Estimates, from a fitted model

Columns: ML-estimated bulk modulus [GPa]; ML-estimated enthalpy of formation [eV/atom]
Sr6Te5SO23 is 73 -2.15
Pd2Zn6Au3 is 135 -0.40
Sr4SbPO is 49.4 -1.74
FeP0.9Se3F0.1 is 32.1 -0.34
BaTi0.6Mn0.4O3 [R-3m] is 127 -3.07
YB4O6(OH)3 [P-1] is 56 -2.47